Machine-learning estimates, not calculations

Compound, Method, Remark, Result
BaPdS2(110) grown on MgCl2(0001), surrogate r2SCAN+rVV10, -, interface separation energy 0.23 J/m^2
Cmcm Pd3Te2(010) on P-4m2 InGaP2(112) [zincblende (110)], surrogate r2SCAN+rVV10, this method failed a lab check: work of separation, interface separation energy 1.34 J/m^2
Y2C3(100) grown on Pb2ZrTiO6(110) [perovskite (100)], surrogate r2SCAN+rVV10, this method failed a lab check: work of separation, interface separation energy 2.12 J/m^2
LuS(100) grown on NaErS2(10-14), surrogate r2SCAN+rVV10, this method failed a lab check: work of separation, interface separation energy 0.91 J/m^2
Pd2Ge(10-10) grown on RbBr(110), surrogate r2SCAN+rVV10, this method failed a lab check: work of separation, interface separation energy 0.57 J/m^2
Ti2GaC(0001) grown on LaPt2(110), surrogate r2SCAN+rVV10, -, interface separation energy 3.98 J/m^2
Fm-3m PtIn2(111) on P-3m1 CaMg2N2(0001), surrogate r2SCAN+rVV10, this method failed a lab check: work of separation, interface separation energy 1.05 J/m^2
HfRu(110) grown on AgInTe2(001), surrogate r2SCAN+rVV10, this method failed a lab check: work of separation, interface separation energy 2.13 J/m^2
Mn2Au(110) grown on Cr2AlC(0001), surrogate r2SCAN+rVV10, -, interface separation energy 4.29 J/m^2
Ti6O(0001) grown on TaRu(110), surrogate r2SCAN+rVV10, -, interface separation energy 4.91 J/m^2
GaAs(111)B grown on AlP(111)A, surrogate r2SCAN+rVV10, -, interface separation energy 2.64 J/m^2
CoSn(10-10) grown on BeO(10-10), surrogate r2SCAN+rVV10, this method failed a lab check: work of separation, interface separation energy 1.06 J/m^2
LiI(111) grown on KSmS2(10-11), surrogate r2SCAN+rVV10, -, interface separation energy 0.53 J/m^2
Os(10-10) grown on Ni3Sn4(001), surrogate r2SCAN+rVV10, -, interface separation energy 3.92 J/m^2
HfRu(110) grown on Nb2Se(100), surrogate r2SCAN+rVV10, -, interface separation energy 2.68 J/m^2
Fm-3m LiF(100) on Pnma AlO2H(100), surrogate r2SCAN+rVV10, -, interface separation energy 0.39 J/m^2
Nb3Au(100) grown on hexagonal GaN(10-10), surrogate r2SCAN+rVV10, this method failed a lab check: work of separation, interface separation energy 3.41 J/m^2
PtTe(0001) grown on cubic CdS(111)A, surrogate r2SCAN+rVV10, this method failed a lab check: work of separation, interface separation energy 0.44 J/m^2
hexagonal MoS2(0001) grown on YFeO3(110), surrogate r2SCAN+rVV10, -, interface separation energy 0.45 J/m^2
ScB12(111) grown on VIr3(111), surrogate r2SCAN+rVV10, -, interface separation energy 6.1 J/m^2
AlInAs2(001) [zincblende (100)] grown on PdP2O6(010), surrogate r2SCAN+rVV10, -, interface separation energy 0.71 J/m^2
monoclinic HfZrO4(10-2) [ferroelectric hafnia (210)] grown on BiO2(100), surrogate r2SCAN+rVV10, -, interface separation energy 1.19 J/m^2
CuPd(110) on a C40-structured TaSi2(0001) substrate, surrogate r2SCAN+rVV10, "this method has passed no lab check, and failed one on pairs that react", work of interfacial separation per unit area 4.04 J/m^2
AgMg(110) on a pseudobrookite-structured Ta3N5(110) substrate, surrogate r2SCAN+rVV10, this method failed its lab check, work of interfacial separation per unit area 1.34 J/m^2
LaSb5O12(10-14) grown on Rb2SnCl6(110), surrogate r2SCAN+rVV10, -, interface separation energy 0.38 J/m^2
ScB12(110) grown on TbMg(110), surrogate r2SCAN+rVV10, -, interface separation energy 3.45 J/m^2
Bi2Ir2O7(110) grown on Fe3Al(110), surrogate r2SCAN+rVV10, -, interface separation energy 3.65 J/m^2
Fe(110) grown on Fe3O4(100), surrogate r2SCAN+rVV10, -, interface separation energy 2.66 J/m^2
Pm-3m HoHg(110) on Pnma TiSi(001), surrogate r2SCAN+rVV10, -, interface separation energy 2.32 J/m^2
YB12(100) grown on Bi2Ru2O7(100), surrogate r2SCAN+rVV10, -, interface separation energy 3.25 J/m^2
Au(111) grown on Hf5Ge3(0001), surrogate r2SCAN+rVV10, -, interface separation energy 3.71 J/m^2
I4/mcm Mo5Si3(101) on P63/mmc Mg(0001), surrogate r2SCAN+rVV10, -, interface separation energy 2.37 J/m^2